Machine-learning estimates, not calculations

* wurtzite AlN, single In atom replacing Al immediately neighbouring C occupying one N site: ML-HSE06 pair binding energy (C_N(+4) + In_Al(0) → C_N–In_Al(+4)) 0.81 eV
* β-Si3N4 [P63/m], As_Si-B_Si complex: ML-HSE06 energy released by the reaction As_Si(+1) + B_Si(-1) → As_Si–B_Si(0) 0.76 eV
* zinc-blende GaAs, Mn_Ga-Sn_Ga pair: ML-predicted HSE06 energy released by the reaction Mn_Ga(-1) + Sn_Ga(+1) → Mn_Ga–Sn_Ga(0) 0.32 eV
* HfZrO4 [Pc], substitutional strontium on the hafnium sublattice next to interstitial lithium, an ordered alloy: surrogate HSE06 binding energy of the complex formed via Sr_Hf(+1) + Li_i(+1) → Sr_Hf–Li_i(+2) 0.15 eV
* CaF2 [Fm-3m], K_i defect paired with one O atom in place of a host F atom at nearest-neighbour distance: surrogate HSE06 energy lowering upon pairing, O_F(-1) + K_i(+1) → O_F–K_i(0) 1.05 eV
* 3C-SiC, complex of Pt on the C site and Sc replacing a C atom: surrogate HSE06 binding energy (positive if they attract) (Fermi level at the valence band's top) -0.06 eV
* wurtzite GaN, one Sr atom in place of a host Ga atom directly beside interstitial N: surrogate HSE06 equilibrium binding energy at the conduction band's bottom -0.24 eV
* c-BN, Si_B substitution paired with a Na_i interstitial: ML-estimated HSE06 charge-conserving binding energy for Si_B(0) + Na_i(0) → Si_B–Na_i(0) 2.01 eV
* Si-I, single Cl interstitial as a nearest neighbour of the Be_Si substitutional defect: estimated HSE06 complex binding energy with E_F at the valence band's top 1.55 eV
* θ-Al2O3, In on Al's site next to interstitial F: ML-estimated HSE06 binding energy when E_F lies at the conduction band's bottom 0.32 eV
* zinc-blende SiGe [F-43m], complex of As in place of one Si atom and Au in place of one Si atom, an ordered alloy: ML-HSE06 complex binding energy with E_F at mid-gap 0.39 eV
* InGaZnO4 [P2/m], interstitial Be next to interstitial Cr, an ordered alloy: ML-predicted HSE06 pair binding energy (Be_i(+2) + Cr_i(+3) → Be_i–Cr_i(+5)) -1.39 eV